# Predictions of a model fitted to DFT for real and hypothetical materials (not first-principles results)

Zn2SrN2 (P-3m1), neutral vacant N site, N-rich by ML-r2SCAN → energy of formation 2.00 eV
amorphous 86SnO2–14MgO (mol%) by ML-r2SCAN+rVV10 (remark: a learned potential made the glass) → formation energy E_f -1.86 eV per atom
Pb2ReMn2HfO10 (Pmna) by ML-r2SCAN+U and HSE06 → total (electronic + ionic) dielectric constant 42.5
Cu3Al24Hf4Y9I8 (Pmm2) by ML-r2SCAN → bulk modulus 54 GPa
AlIr2ReY4BaH24 (P3m1), (11-20) slab by ML-r2SCAN → valence band maximum below the vacuum level 4.32 eV
amorphous Ge23S57Te20 by ML-r2SCAN (remark: a learned potential made the glass) → static relative permittivity 8.7
Sr5B3O9Br (C222_1) by ML-r2SCAN → high-frequency dielectric constant 2.92
Al4CdN4S (R3m), neutral vacant Al site, Al-rich by ML-r2SCAN → energy of formation 7.78 eV
InZr2F11 (Ibam) by ML-r2SCAN → total (electronic + ionic) dielectric constant 9.1
amorphous Bi0.56Si0.44O0.688N0.688 by ML-r2SCAN with HSE06's shift (remark: a learned potential made the glass; this method failed a lab check) → predicted optical band gap (Tauc) 2.86 eV
TiAl(101)–PbF2(110) interface by ML-r2SCAN+rVV10 (remark: this method failed a lab check) → work of interfacial separation per unit area 1.49 J/m^2
SnZnCuAgTe4 (I-4), Co substitutional on Sn, Δμ at the growth limit of lowest defect ΔH_f by ML-r2SCAN+rVV10 with HSE06 band edges (remark: further charges may be stable) → defect formation energy E^f for a mid-gap Fermi level 1.05 eV
ZrOs/SiGe(001) interface by ML-r2SCAN → interfacial energy γ 0.71 J/m^2
Cu2BiSbS4 (Pmc2_1), (010) slab, from the bulk band edges by ML-r2SCAN → valence band maximum below the vacuum level 5.11 eV
InGaP (In fraction 0.5)–ZnSe heterointerface, coherently strained to (001)-oriented InP by ML-HSE06 + SOC (remark: this method failed a lab check) → E_v(first layer) - E_v(second layer) 0.39 eV
Ba3Ti on amorphous HfO2 with 7 O/nm² between them by ML-r2SCAN (remark: a learned potential made the glass; this method failed a lab check) → EWF 3.30 eV
cubic PbS(100)/orthorhombic Ca2Ge(100) heterojunction by ML-r2SCAN+rVV10 with HSE06 band edges → E_v(film) - E_v(substrate) -0.71 eV
C16H17N3O4 (P-1), temp. 300 K by ML-r2SCAN → k_L (no isotope scattering) 1.54 W/m-K
Sc2O2S (Pnnm), vacant S site by ML-HSE06 (remark: further charges may be stable) → ε(+1/0) − E_v 2.49 eV
Pd4NiCa (P-6m2), (10-10) slab by ML-r2SCAN → surface energy γ 1.45 J/m^2
amorphous Fe29Si13Se58 by ML-r2SCAN with HSE06's shift (remark: a learned potential made the glass; this method failed a lab check) → predicted optical band gap (Tauc) 1.91 eV
VGe2 on 6H-SiC(0001) by ML-r2SCAN → interfacial energy γ 2.05 J/m^2
NiB4O7 (Ama2), (110) slab by ML-r2SCAN → valence band maximum below the vacuum level 7.19 eV
Ni5Zn (P-62m), (10-10) surface by ML-r2SCAN → surface energy γ 2.06 J/m^2
Ag(001)–B-ended MgB2(10−14) interface by ML-r2SCAN+rVV10 (remark: this method failed a lab check) → work of interfacial separation per unit area 1.78 J/m^2
tetragonal ZnSnAs2(110)/palmierite-type Ba3P2O8(0001) by ML-r2SCAN+rVV10 (remark: this method failed a lab check) → interface separation energy 0.25 J/m^2
BaMgS2 (Pna2_1), (110) slab by ML-r2SCAN+rVV10 → valence band maximum below the vacuum level 4.80 eV
β-Al0.5In0.25Ga1.25O3–β-Al1.25In0.25Ga0.5O3 heterointerface, coherently strained to (010)-oriented β-InGaO3 by an ML model of a dielectric-dependent hybrid + SOC (remark: this method failed a lab check) → E_c(second layer) - E_c(first layer) 0.46 eV
HgLi2GeTe4 (Pmn2_1), (010) slab by ML-r2SCAN+rVV10 → valence band maximum below the vacuum level 5.32 eV
RbBa6Na2Si2As9 (P1) by ML-r2SCAN+rVV10, quasi-harmonic to first order → α_V/3 at 300 K (r2SCAN) 16.4 ppm/°C
SnInCa2 (Fm-3m) by ML-r2SCAN → intraband plasma frequency 6.01 eV
TlBSe2 (I-42d), (110) slab by ML-r2SCAN+rVV10 → valence band maximum below the vacuum level 5.14 eV